Surrogate-model predictions

{"formula": "alpha-quartz GeO2", "sg": "P3121", "case": "Fe on Ge's site next to N on O's site", "xc": "surrogate hybrid DFT (HSE06)", "remark": "shallow levels aren't counted", "trap level E_t − E_v (+1/0) [eV]": 2.03}
{"formula": "Si2N2O", "sg": "Cmc21", "case": "C on O's site next to Mg on Si's site", "xc": "estimated hybrid DFT (HSE06)", "remark": "shallow levels aren't counted", "trap level E_t − E_v (−1/−2) [eV]": 3.64}